Estimates for ideal, clean interfaces

Formula; Functional; Remark; Interfacial work of separation [J/m²]
Pm-3m FeNi3(100) on I4/mcm Nb5Ge3(110); surrogate r2SCAN+rVV10; -; 4.84
Pm-3m Ti3AlN(110) on Fm-3m Pt(100); surrogate r2SCAN+rVV10; -; 6.84
Ru (0001) deposited on Ta₂Si (112) (CuAl2 type); surrogate r2SCAN+rVV10; this method has passed no lab check, and failed one on pairs that react; 5.1
P63/mmc C(0001) on P4/mmm BaNb7O9(001); surrogate r2SCAN+rVV10; -; 0.82
TaN (112̄0) (P6̄2m) on tetragonal BaNb₄O₆ (001); surrogate r2SCAN+rVV10; -; 2.02
orthorhombic InPO₄ (011) on HfO₂ (010) (Pbca); surrogate r2SCAN+rVV10; -; 1.78
hexagonal Co (101̄1) on cubic VN (100); surrogate r2SCAN+rVV10; -; 2.95
P21/c Co2Al9(101) on 6H SiC(0001)A; surrogate r2SCAN+rVV10; this method failed a lab check: work of separation; 4.42
Be (0001) deposited on LaGaO₃ (120) (orthorhombic perovskite type); surrogate r2SCAN+rVV10; this method failed a lab check: a work of adhesion's change between two substrates; 1.55
cubic ScPtSb (110) on orthorhombic GeSe (001); surrogate r2SCAN+rVV10; -; 1.01
cubic NbC (100) on tetragonal PaAs₂ (001); surrogate r2SCAN+rVV10; -; 1.11
P21/m NbSe3(001) on P-4m2 InGaP2(112) [zincblende (110)]; surrogate r2SCAN+rVV10; this method failed a lab check: work of separation; 0.52
orthorhombic perovskite SrRuO₃ (010) on orthorhombic SrBi₂Ta₂O₉ (100); surrogate r2SCAN+rVV10; this method failed a lab check: work of separation; 1.76
Fm-3m GeTe(111) on P4/nmm LaOF(101); surrogate r2SCAN+rVV10; -; 0.54
cubic FeCo (110) on rhombohedral LiPb (101̄1); surrogate r2SCAN+rVV10; -; 2.09
orthorhombic CrB (111) on cubic LiI (100); surrogate r2SCAN+rVV10; this method failed a lab check: work of separation; 0.53
Fm-3m NbN(100) on P42/mnm ZnSb2O6(100); surrogate r2SCAN+rVV10; this method failed a lab check: work of separation; 2.8
CrB-type TaB (001) on fluorite-type NiSi₂ (111); surrogate r2SCAN+rVV10; -; 3.31
C40 TaGe₂ (101̄0) on orthorhombic RuB₂ (110); surrogate r2SCAN+rVV10; -; 3.11
pyrochlore Bi₂Ir₂O₇ (111) on cubic YIr₂ (100); surrogate r2SCAN+rVV10; -; 2.85
orthorhombic Nb₂C (100) on cubic Laves phase HfMo₂ (110); surrogate r2SCAN+rVV10; -; 4.74
P6/mmm LaCu2(10-11) on P63mc CdBr2(0001) [4H polytype]; surrogate r2SCAN+rVV10; this method failed a lab check: work of separation; 0.5
Fm-3m Au(111) on Pm-3m ScPt3(111); surrogate r2SCAN+rVV10; -; 3.04
orthorhombic SrZnO₂ (001) on cubic Rb₂Se (111); surrogate r2SCAN+rVV10; -; 0.41
cubic ErSb (100) on orthorhombic MgB₄ (101); surrogate r2SCAN+rVV10; this method failed a lab check: work of separation; 1.47
hexagonal Pm (0001) on hexagonal NbSi₂ (0001); surrogate r2SCAN+rVV10; -; 3.13
cubic NbC (100) on orthorhombic BaTiO₃ (100); surrogate r2SCAN+rVV10; this method failed a lab check: work of separation; 1.35
Pnnm RuAs2(010) on Pnnm FeAs2(001); surrogate r2SCAN+rVV10; -; 2.28
Ta (110) deposited on KCl (001) (rock salt type); surrogate r2SCAN+rVV10; this method failed a lab check: a work of adhesion's change between two substrates; 0.41
NaTl-type LiGa (111) on hexagonal Na₃P (0001); surrogate r2SCAN+rVV10; this method failed a lab check: work of separation; 0.73
Pnma TiB(001) on Pnnm CuSe2(010); surrogate r2SCAN+rVV10; -; 3.28
cubic AlAs (111)B on cubic ZnSe (111)A; surrogate r2SCAN+rVV10; -; 2.12